## Au3Ni4Si4(010) surface (#71)
ML-r2SCAN meta-GGA results
vacuum work function: 4.9 eV

## amorphous W0.43Si0.39Ca0.18OxNy (N/(N+O) = 0.3)
ML-r2SCAN meta-GGA results
remark: a learned potential made the glass
static dielectric constant ε_0: 10

## LiTl(NO3)2 (#15), neutral missing Li atom (v_Li), Li-rich
ML-r2SCAN meta-GGA results
formation energy E_f: 5.3 eV

## Cu(111) on K-ended KMgF3(001) (cubic perovskite structure)
ML-r2SCAN+rVV10 with HSE06 band edges results
Schottky barrier height for electrons: 5.8 eV